# Predictions of a model fitted to DFT for materials that may not exist (not calculations)

Calculations on C<sub>8</sub>H<sub>14</sub>Y<sub>2</sub>O<sub>7</sub> (#2) with ML-r2SCAN+rVV10 yield an average electron effective mass of 5.6 m0. Calculations on Na2SrThSe4 (P2/m) with ML-r2SCAN and r2SCAN+rVV10 yield a clamped-ion dielectric permittivity ε(∞) of 5.09. Calculations on the tin–calcium anti-site defect pair in Sn<sub>3</sub>ZnCa<sub>2</sub> (#194) (charge: 0) with ML-r2SCAN yield a swap energy ΔE<sub>swap</sub> for two nearby atoms of 2.28 eV. With ML-r2SCAN, we obtain for the (01-12) ZnLuAsO surface (#166) an IP of 3.98 eV. Calculations on the (2 1 1) NiNbAs<sub>2</sub> surface (#62) with ML-r2SCAN+rVV10 yield a work function φ of 4.71 eV. With ML-r2SCAN, we obtain for Na and Zn on each other's sites in Na2ZnSe2 (Ibam) (charge: 0) a swap energy ΔE<sub>swap</sub> for two nearby atoms of 1.60 eV. Calculations on MgY<sub>3</sub>Sb (#65) with ML-r2SCAN+rVV10 yield a shear modulus of elasticity of 33.3 GPa. With ML-r2SCAN, quasi-harmonic to first order, we obtain for AlFeGe (#131) a r²SCAN orientation-averaged coefficient of linear thermal expansion at 300 K of 12.4 ×10⁻⁶ K⁻¹. Calculations on the (001) surface of BaAl2MnS5 (I4/mcm) (from the bulk band edges) with ML-HSE06 yield an IP of 6.46 eV. Calculations on the (10-14) Zr<sub>3</sub>Zn<sub>2</sub>O<sub>8</sub> surface (#167) (from the bulk band edges) with ML-r2SCAN yield an IP of 7.00 eV. With ML-r2SCAN+rVV10, we obtain for R-3m KDyS2(0001) on Pnna SnWO4(100) (remark: this method failed a lab check) an interface separation energy of 0.47 J/m2. With ML-r2SCANh, we obtain for ordered CaSiAs<sub>1.5</sub>P<sub>0.5</sub> (#5) (remark: without LO-TO splitting) a highest phonon wavenumber at q = 0 (without LO–TO splitting) of 473 cm-1. Calculations on SnCu<sub>2</sub>BaS<sub>4</sub> (#23) with ML-r2SCAN yield a heat of formation of -0.92 eV per atom. Calculations on Ca3ErBe16Ga12 (P-6m2) with ML-r2SCAN (remark: 4f levels left out) yield an estimated bandgap energy of 0.00 eV. Calculations on Fm-3m LiCl(100) on R-3m NaHoS2(0001) with ML-r2SCAN+rVV10 with HSE06 band edges (remark: 4f levels left out) yield a valence band offset (film relative to the substrate) of -3.18 eV. Calculations on Ag<sub>2</sub>Ga<sub>2</sub>ZnSr<sub>3</sub>S<sub>8</sub> (#148) with ML-r2SCAN+rVV10 (remark: without LO-TO splitting) yield a highest phonon wavenumber at q = 0 (without LO–TO splitting) of 384 cm-1. With an ML model of a learned potential, we obtain for amorphous Sb40Si10Se50 a mass density of 4.78 g/cm³. With ML-r2SCAN, we obtain for the iron–cobalt anti-site defect pair in Co<sub>4</sub>Fe<sub>5</sub>Ge (#12) (charge: 0) a swap energy ΔE<sub>swap</sub> for two nearby atoms of 0.14 eV. With ML-r2SCAN with HSE06 band edges, we obtain for a Cl-on-O substitution (Cl<sub>O</sub>) in MgO<sub>2</sub> (#205) (remark: further charges may be stable) an acceptor ionization energy (0/-1) of 3.26 eV. With ML-r2SCAN with HSE06 band edges, we obtain for an Al-on-Ge substitution (Al<sub>Ge</sub>) in HgAg<sub>2</sub>GeS<sub>4</sub> (#82) (remark: further charges may be stable) a (+1/0) level relative to the valence band maximum of 0.06 eV. Calculations on A15 Nb<sub>3</sub>Te(111)/cubic InP(110) with ML-r2SCAN+rVV10 with HSE06 band edges (remark: this method failed a lab check) yield an electron injection barrier of 0.46 eV. Calculations on Al<sub>11</sub>Ba (#141) with ML-PBEsol yield an estimated bandgap energy of 0.00 eV. Calculations on Sn<sub>15</sub>PtTe<sub>16</sub> (#229) with ML-r2SCAN+rVV10 yield a shear modulus of elasticity of 27.0 GPa. With ML-r2SCAN, we obtain for a dilute Sc solute in W (Im-3m) a solution enthalpy referenced to the pure solute element of 0.17 eV.